Calculated results with some random noise added

Within approximate DFT-HSE06, the complex formed by substitutional F on the O site and substitutional Hf on the La site (FO–HfLa) in A-lanthanum(III) oxide is found to have a pair binding energy ((F$_{O}$–Hf$_{La}$)$^{••}$ from F$_{O}^{•}$ + Hf$_{La}^{•}$, positive = bound) of -0.14 eV. Diffusion of interstitial Na in cadmium(II) telluride (+1 charge state) was studied in approximate DFT-HSE06, where its energy barrier for three-dimensional migration equals 0.6 eV. The complex formed by substitutional F on the O site and substitutional F on the O site (FO–FO) in bromellite (beryllium monoxide) was studied in approximate DFT-HSE06, where its pair binding energy ((F$_{O}$–F$_{O}$)′′ from F$_{O}$′ + F$_{O}$′, positive = bound) equals 0.54 eV. Vacancy-assisted diffusion of substitutional N on O sites in monoclinic hafnium dioxide (-1 charge state) was studied in approximate DFT-HSE06, where its migration barrier E$_{m}$ in the [0 1 0] direction equals 3.72 eV. Within approximate DFT-HSE06, the complex formed by substitutional C on the Si site and substitutional Zr on the Si site (CSi–ZrSi) in α-quartz silicon(IV) oxide [P3$_{2}$21] is found to have a pair binding energy ((C$_{Si}$–Zr$_{Si}$)$^{•}$ from C$_{Si}^{•}$ + Zr$_{Si}^{×}$, positive = bound) of 0.93 eV. Within approximate DFT-HSE06, the complex formed by substitutional B on the C site and the F interstitial (B$_{C}$–F$_{i}$) in 4H-carborundum [P6$_{3}$mc] is found to have a pair binding energy (neutral pair from neutral constituents, positive = bound) of 3.14 eV. Within approximate DFT-HSE06, Co migration by the interstitial mechanism in SrTiO3 [I4/mcm] (tetragonal, charge +2, unpaired electrons: 1) (remark: The search reached its limit of time before it had tried every likely hop, so a lower path is likelier than usual; If the spin changes on the way, to 3 unpaired electrons, the barrier in r2SCAN could be as low as 1.56 eV; If the spin changes on the way, to 3 unpaired electrons, the barrier in HSE06 could be as low as 1.48 eV) is found to have an energy barrier for three-dimensional migration of 1.53 eV. Within approximate DFT-HSE06, the complex formed by Ge at a substitutional site and the C self-interstitial (Ge$_{C}$–C$_{i}$) in diamond (carbon) is found to have a (+/0) thermodynamic transition level above the valence band edge of 1.33 eV. Within approximate DFT-HSE06, substitutional Si on the Al site (SiAl) in α-aluminium oxide [R$\bar{3}$c] (remark: some electrons of Si_Al(-2) may be the host's own) is found to have a (-/2-) thermodynamic transition level below the conduction band edge of -0.18 eV. The complex formed by substitutional Si on the Sb site and a Sb vacancy (SiSb–VSb) in gallium(III) antimonide was studied in approximate DFT-HSE06 (remark: Si_Sb–v_Sb can rearrange into a lower defect; v_Sb can rearrange into a lower defect), where its pair binding energy (neutral pair from neutral constituents, positive = bound) equals 1.05 eV. Within approximate DFT-HSE06, the complex formed by substitutional N on the O site and the H interstitial (N$_{O}$–H$_{i}$) in bixbyite indium sesquioxide [Ia$\bar{3}$] (remark: N_O–H_i(+6) is lower with its parts further apart; N_O–H_i(+6) may not be converged; N_O–H_i(+4) may not be converged; the host may rearrange around N_O–H_i(+6)) is found to have a (6+/4+) thermodynamic transition level above the valence band edge of 0.3 eV. The complex formed by substitutional Ga on the Zr site and substitutional Ti on the Zr site (GaZr–TiZr) in baddeleyite (zirconium oxide) was studied in approximate DFT-HSE06 (remark: the host may rearrange around Ga_Zr–Ti_Zr(+1); the host may rearrange around Ga_Zr(+1)), where its pair binding energy ((Ga$_{Zr}$–Ti$_{Zr}$)$^{•}$ from Ga$_{Zr}^{•}$ + Ti$_{Zr}^{×}$, positive = bound) equals 0 eV. Within approximate DFT-HSE06, the complex formed by substitutional Ga on the Al site and a N vacancy (GaAl–VN) in aluminium nitride is found to have a (0/-) thermodynamic transition level below the conduction band edge of 1.53 eV. Within approximate DFT-HSE06, the complex formed by N at a substitutional site and N at a substitutional site (NSi–NSi) in elemental silicon is found to have a pair binding energy (neutral pair from neutral constituents, positive = bound) of 2.55 eV. Al on Zn's site next to a vacancy of S in zinc-blende ZnS [F-43m] was studied in approximate DFT-HSE06, where its pair binding energy ((Al$_{Zn}$–V$_{S}$)′ from Al$_{Zn}^{•}$ + V$_{S}$′′, positive = bound) equals 1.18 eV. Within approximate DFT-HSE06, the complex formed by substitutional Hf on the Ge site and substitutional P on the Ge site (HfGe–PGe) in quartz-type germanium oxide is found to have a pair binding energy ((Hf$_{Ge}$–P$_{Ge}$)$^{•}$ from Hf$_{Ge}^{×}$ + P$_{Ge}^{•}$, positive = bound) of 0.36 eV. Within approximate DFT-HSE06, the complex formed by substitutional O on the F site and substitutional Y on the Ca site (OF–YCa) in fluorite calcium difluoride is found to have a pair binding energy ((O$_{F}$–Y$_{Ca}$)$^{×}$ from O$_{F}$′ + Y$_{Ca}^{•}$, positive = bound) of 0.84 eV. Within approximate DFT-HSE06, the complex formed by substitutional S on the As site and substitutional Si on the Ga site (SAs–SiGa) in gallium monoarsenide is found to have a pair binding energy ((S$_{As}$–Si$_{Ga}$)$^{•}$ from S$_{As}^{•}$ + Si$_{Ga}^{•}$ + e⁻, positive = bound) of -0.25 eV. Si on Ge's site next to Si on Ge's site in diamond-cubic Ge [Fd-3m] was studied in approximate DFT-HSE06, where its pair binding energy ((Si$_{Ge}$–Si$_{Ge}$)$^{×}$ from Si$_{Ge}^{×}$ + Si$_{Ge}^{×}$, positive = bound) equals -0.14 eV. Diffusion of interstitial H in tetragonal tin(II) oxide (+1 charge state) was studied in approximate DFT-r2SCAN, where its 2D migration barrier in the (0 0 1) plane equals 0.29 eV. The complex formed by substitutional O on the P site and an In vacancy (OP–VIn) in indium monophosphide was studied in approximate DFT-HSE06 (remark: O_P–v_In(+2) can rearrange into a lower defect; O_P–v_In can rearrange into a lower defect; the host may rearrange around O_P–v_In(+2); v_In(0) can rearrange into a lower defect; the host may rearrange around v_In(0); v_In can rearrange into a lower defect), where its pair binding energy ((O$_{P}$–V$_{In}$)$^{••}$ from O$_{P}^{•}$ + V$_{In}^{×}$ + h⁺, positive = bound) equals 1.08 eV. Within approximate DFT-HSE06, the complex formed by a B-on-N antisite and a N-on-B antisite (BN–NB) in h-boron nitride [P6$_{3}$/mmc] (remark: B_N(+1) may not be converged; N_B(+2) may not be converged) is found to have a pair binding energy (Fermi level at the valence band maximum, positive = bound) of 4.31 eV. The complex formed by substitutional W on the Mo site and a Mo vacancy (WMo–VMo) in molybdenite (molybdenum(IV) sulfide) [P6$_{3}$/mmc] was studied in approximate DFT-HSE06, where its pair binding energy (Fermi level at the valence band maximum, positive = bound) equals 0.09 eV. Within approximate DFT-HSE06, the complex formed by the H interstitial and the H interstitial (H$_{i}$–H$_{i}$) in bixbyite scandium(III) oxide is found to have a pair binding energy (neutral pair from neutral constituents, positive = bound) of 3.87 eV.